# Properties predicted by machine learning for known or invented materials (not simulated directly)

According to ML-HSE06 + SOC, In0.25Ga0.75As0.25Sb0.75/Cd0.125Mg0.875S0.625Se0.375 on InP(001) has a predicted band gap of Cd0.125Mg0.875S0.625Se0.375 of 3.50 eV.
At the ML-HSE06 + SOC level, an InAsP (P content 68.75%)/In0.3125Al0.25Ga0.4375As0.1875P0.8125 heterostructure, coherently strained to (001)-oriented InAs shows a predicted band gap of In0.3125Al0.25Ga0.4375As0.1875P0.8125 of 0.79 eV.
According to ML-HSE06 + SOC, an InGaAs (In content 87.5%)/AlGaSb (Al content 62.5%) heterostructure, coherently strained to (001)-oriented In0.625Al0.375As has a predicted band gap of Al0.625Ga0.375Sb of 1.03 eV.
At the ML-HSE06 + SOC level, an In0.125Al0.125Ga0.75N/In0.25Al0.3125Ga0.4375N heterostructure, coherently strained to (0001)-oriented GaN shows a predicted band gap of In0.25Al0.3125Ga0.4375N of 2.87 eV.
According to ML-HSE06 + SOC, Zn0.25Cd0.75S0.5Se0.5/InAs0.25P0.75 on InP(001) has a predicted band gap of InAs0.25P0.75 of 1.10 eV.
At the ML-HSE06 + SOC level, Ge0.90625Sn0.09375/In0.375Al0.375Ga0.25P on GaAs(001) shows a predicted band gap of In0.375Al0.375Ga0.25P of 2.06 eV.
According to ML-HSE06 + SOC, an AlAs/SiGe (Ge content 93.75%) heterostructure, coherently strained to (001)-oriented Si0.5Ge0.5 has a predicted band gap of Si0.0625Ge0.9375 of 0.73 eV.
According to ML-HSE06 + SOC, an In0.5Al0.1875Ga0.3125As/GaAsSb (Sb content 75%) heterostructure, coherently strained to (001)-oriented In0.6875Ga0.3125As has a predicted band gap of GaAs0.25Sb0.75 of 0.592 eV.
At the ML-HSE06 + SOC level, an InAs/InGaP (In content 68.75%) heterostructure, coherently strained to (110)-oriented Zn0.125Mg0.875Se shows a predicted band gap of In0.6875Ga0.3125P of 1.23 eV.
At the ML-HSE06 + SOC level, an In0.25Al0.75As0.9375P0.0625/In0.125Ga0.875As0.8125P0.1875 heterostructure, coherently strained to (001)-oriented In0.25Al0.75As shows a predicted band gap of In0.125Ga0.875As0.8125P0.1875 of 1.03 eV.
At the ML-HSE06 + SOC level, an InGaAs (In content 62.5%)/In0.25Al0.625Ga0.125Sb heterostructure, coherently strained to (001)-oriented InP shows a predicted band gap of In0.25Al0.625Ga0.125Sb of 0.84 eV.
At the ML-HSE06 + SOC level, an In0.375Al0.3125Ga0.3125P/In0.4375Al0.5625As0.375P0.625 heterostructure, coherently strained to (110)-oriented Ge shows a predicted band gap of In0.4375Al0.5625As0.375P0.625 of 1.85 eV.
At the ML-HSE06 + SOC level, In0.0625Al0.0625Ga0.875As0.9375Sb0.0625/Si0.125Ge0.875 on GaAs(001) shows a predicted band gap of Si0.125Ge0.875 of 0.81 eV.
At the ML-HSE06 + SOC level, an In0.1875Al0.0625Ga0.75As/In0.5625Ga0.4375As0.8125P0.1875 heterostructure, coherently strained to (110)-oriented GaAs shows a predicted band gap of In0.5625Ga0.4375As0.8125P0.1875 of 0.90 eV.
At the ML-HSE06 + SOC level, a Hg0.125Zn0.375Mg0.5S0.4375Se0.5625/InAlP (In content 68.75%) heterostructure, coherently strained to (001)-oriented Si shows a predicted band gap of In0.6875Al0.3125P of 1.69 eV.
According to ML-HSE06 + SOC, GaAs0.375Sb0.625/Ge0.96875Sn0.03125 on Sn(001) has a predicted band gap of Ge0.96875Sn0.03125 of 0.077 eV.
According to ML-HSE06 + SOC, an In0.625Ga0.375As0.0625P0.9375/GaAsSb (Sb content 93.75%) heterostructure, coherently strained to (001)-oriented InP has a predicted band gap of GaAs0.0625Sb0.9375 of 0.66 eV.
At the ML-HSE06 + SOC level, a SiGe (Ge content 90.625%)/GaAs heterostructure, coherently strained to (001)-oriented GaAs shows a predicted band gap of GaAs of 1.29 eV.
According to ML-HSE06 + SOC, an AlPSb (Sb content 25%)/GaAsP (P content 56.25%) heterostructure, coherently strained to (001)-oriented In0.1875Al0.8125P has a predicted band gap of GaAs0.4375P0.5625 of 2.03 eV.
At the ML-HSE06 + SOC level, a Ge/AlGaAs (Al content 43.75%) heterostructure, coherently strained to (001)-oriented In0.125Ga0.875As shows a predicted band gap of Al0.4375Ga0.5625As of 1.81 eV.
At the ML-HSE06 + SOC level, an InAlSb (In content 18.75%)/Cd0.3125Mg0.6875S0.1875Te0.8125 heterostructure, coherently strained to (001)-oriented CdTe shows a predicted band gap of Cd0.3125Mg0.6875S0.1875Te0.8125 of 2.00 eV.
According to ML-HSE06 + SOC, In0.125Ga0.875As/In0.25Al0.75As on AlAs(001) has a predicted band gap of In0.25Al0.75As of 1.81 eV.
According to ML-HSE06 + SOC, an AlGaSb (Al content 12.5%)/Hg0.25Cd0.75S0.9375Se0.0625 heterostructure, coherently strained to (110)-oriented GaSb has a predicted band gap of Hg0.25Cd0.75S0.9375Se0.0625 of 1.22 eV.
According to ML-HSE06 + SOC, an Al0.875Ga0.125As0.9375Sb0.0625/In0.25Al0.75As0.25P0.75 heterostructure, coherently strained to (001)-oriented Zn0.1875Cd0.8125Se has a predicted band gap of In0.25Al0.75As0.25P0.75 of 1.43 eV.